{"compound": "NiSi2(110)/SiO2(101) (I-42d)", "method": "ML-r2SCAN+rVV10", "shortest distance across [Å]": 1.66}
{"compound": "Nb3Te(100)/rhombohedral Al2O3(01-12)", "method": "ML-r2SCAN+rVV10", "shortest distance across [Å]": 2.11}
{"compound": "LiI(110)/TiSi2(010) (Cmcm)", "method": "ML-r2SCAN+rVV10", "shortest distance across [Å]": 2.62}
{"compound": "HfC(100)/HoAs(100)", "method": "ML-r2SCAN+rVV10", "shortest distance across [Å]": 2.48}
{"compound": "SnS2(0001)/GeSe(100)", "method": "ML-r2SCAN+rVV10", "shortest distance across [Å]": 3.34}
{"compound": "Pm-3m HoRh(110) on Cmcm Fe3Al2Si4(021)", "method": "ML-r2SCAN+rVV10", "shortest distance across [Å]": 2.32}
{"compound": "I4/mmm TiAl3(001) on Cmcm ZrSi2(021), fit 2", "method": "ML-r2SCAN+rVV10", "shortest distance across [Å]": 2.43}
{"compound": "P63/mmc AgAlO2(11-20) on Fm-3m Co2MnSn(100)", "method": "ML-r2SCAN+rVV10", "shortest distance across [Å]": 1.89}
{"compound": "I4/mmm Ba2ZrO4(001) on P-3m1 ZrS2(0001)", "method": "ML-r2SCAN+rVV10", "shortest distance across [Å]": 3.28}
{"compound": "NaI(100)/Sr2TiO4(001)", "method": "ML-r2SCAN+rVV10", "shortest distance across [Å]": 2.32}
{"compound": "SnF3(111)/InGaSb2(100) [zincblende (110)]", "method": "ML-r2SCAN+rVV10", "shortest distance across [Å]": 2.13}
{"compound": "GaAs(110)/Rh2P(110), coincidence cell 2", "method": "ML-r2SCAN+rVV10", "shortest distance across [Å]": 2.37}
{"compound": "NbAs(001)/Ba2PbO4(001)", "method": "ML-r2SCAN+rVV10", "shortest distance across [Å]": 1.88}
{"compound": "AgScO2(11-20)/Mg(10-11), coincidence cell 3", "method": "ML-r2SCAN+rVV10", "shortest distance across [Å]": 1.92}
{"compound": "CuTe(001)/trigonal SiO2(10-10)", "method": "ML-r2SCAN+rVV10", "shortest distance across [Å]": 2.32}
{"compound": "ScSi(001)/monoclinic Al2O3(100)", "method": "ML-r2SCAN+rVV10", "shortest distance across [Å]": 2.36}